Estimates for ideal, clean interfaces

With ML-predicted r2SCAN+rVV10, we obtain for a film of monoclinic Nb2Se(001) on trigonal Sc2C(0001) a work of separation of 2.19 J/m².
With ML-predicted r2SCAN+rVV10, we obtain for a film of trigonal ZrTe2(0001) on rhombohedral Ni3S2(01-12) a work of separation of 1.07 J/m².
Calculations on a film of orthorhombic TiSi(001) on fcc Rh(111) with ML-predicted r2SCAN+rVV10 yield a work of separation of 4.37 J/m².
With ML-predicted r2SCAN+rVV10, we obtain for a film of Ce(111) on molybdite-type MoO3(100) (remark: this method failed a lab check: a work of adhesion's change between two substrates) a work of separation of 4.77 J/m².
With ML-predicted r2SCAN+rVV10, we obtain for a film of wurtzite-stannite Cu2MgSiSe4(010) on trigonal Sm2O2S(0001) a work of separation of 0.61 J/m².
Calculations on a film of cubic YH2(111) on rhombohedral Bi4Se3(0001) with ML-predicted r2SCAN+rVV10 yield a work of separation of 1.43 J/m².
With ML-predicted r2SCAN+rVV10, we obtain for a film of C49 ZrSi2(010) on palmierite-type Sr3V2O8(01-12) (remark: this method failed a lab check: work of separation) a work of separation of 1.35 J/m².
Calculations on a film of cubic YH2(110) on CsCl-type NdHg(100) with ML-predicted r2SCAN+rVV10 yield a work of separation of 1.91 J/m².
With ML-predicted r2SCAN+rVV10, we obtain for a film of zinc-blende ZnTe(110) on hexagonal LaSeF(10-10) a work of separation of 0.3 J/m².
Calculations on Fm-3m ThGe(100) on P63/mmc YCuO2(11-22) with ML-predicted r2SCAN+rVV10 (remark: this method failed a lab check: work of separation) yield a work of separation of 1.48 J/m².
Calculations on a film of MAX-phase Ti2GaN(0001) on CaCu5-type YCo5(0001) with ML-predicted r2SCAN+rVV10 yield a work of separation of 5.19 J/m².
With ML-predicted r2SCAN+rVV10, we obtain for a film of orthorhombic Cu2GeTe3(101) on cubic HfO2(111) (remark: this method failed a lab check: work of separation) a work of separation of 0.64 J/m².
With ML-predicted r2SCAN+rVV10, we obtain for Pb(001) on SiC(110) (zinc blende structure) (remark: this method failed its lab check) a work of separation of 1.38 J/m².
Calculations on R-3m NaTmS2(0001) on Fm-3m MgSe(100) with ML-predicted r2SCAN+rVV10 yield a work of separation of 0.33 J/m².
Calculations on a film of hexagonal Be(10-10) on tetragonal InBi(001) with ML-predicted r2SCAN+rVV10 yield a work of separation of 0.83 J/m².
With ML-predicted r2SCAN+rVV10, we obtain for Pm-3m VRh3(110) on R-3m AgScO2(11-20) (remark: this method failed a lab check: work of separation) a work of separation of 1.99 J/m².
With ML-predicted r2SCAN+rVV10, we obtain for a film of rhombohedral ZnTiO3(0001) on rhombohedral InF3(0001) a work of separation of 0.97 J/m².
With ML-predicted r2SCAN+rVV10, we obtain for a film of rhombohedral Y6WO12(10-11) on orthorhombic Sr2Ge(010) a work of separation of 1.89 J/m².
With ML-predicted r2SCAN+rVV10, we obtain for a film of cubic La(111) on tetragonal Zr2Si(101) a work of separation of 2.52 J/m².
With ML-predicted r2SCAN+rVV10, we obtain for a film of hexagonal Hf(10-11) on hexagonal Pd2Si(11-21) a work of separation of 3.98 J/m².
With ML-predicted r2SCAN+rVV10, we obtain for a film of Hf(0001) on rock salt-type HfN(001) (remark: this method has passed no lab check, and failed one on pairs that react) a work of separation of 2.97 J/m².
With ML-predicted r2SCAN+rVV10, we obtain for P21/m TaS3(10-1) on Cmcm TaB(001) a work of separation of 1.7 J/m².
Calculations on Pm-3n Nb3Sn(110) on Fm-3m Pt(110) with ML-predicted r2SCAN+rVV10 yield a work of separation of 6.17 J/m².
Calculations on P4/mmm MnPt(110) on Pnma Pt3Ge2(001) with ML-predicted r2SCAN+rVV10 yield a work of separation of 2.77 J/m².
Calculations on a film of tetragonal MgF2(101) on rhombohedral AgScO2(0001) with ML-predicted r2SCAN+rVV10 yield a work of separation of 0.37 J/m².
Calculations on P4/mbm YB4(110) on P63/mmc Pt2Si3(0001) with ML-predicted r2SCAN+rVV10 yield a work of separation of 3.3 J/m².
With ML-predicted r2SCAN+rVV10, we obtain for a film of cubic SrCl2(111) on rhombohedral CaCO3(0001) a work of separation of 0.78 J/m².
Calculations on a film of Ir(001) on rhombohedral trifluoride-type AlF3(10−10) with ML-predicted r2SCAN+rVV10 (remark: this method failed a lab check: a work of adhesion's change between two substrates) yield a work of separation of 0.28 J/m².
Calculations on P-3m1 Ag2F(10-10) on P4/mmm NbIr(101) with ML-predicted r2SCAN+rVV10 yield a work of separation of 2.47 J/m².
Calculations on Cmc21 WP2(010) on P63/mmc Sr(10-11) with ML-predicted r2SCAN+rVV10 yield a work of separation of 2.01 J/m².
With ML-predicted r2SCAN+rVV10, we obtain for Pnma GeS(100) on R3m GeTe(11-20) a work of separation of 0.39 J/m².
Calculations on a film of hexagonal Pd2Ge(11-21) on hexagonal K3P(10-10) with ML-predicted r2SCAN+rVV10 (remark: this method failed a lab check: work of separation) yield a work of separation of 0.95 J/m².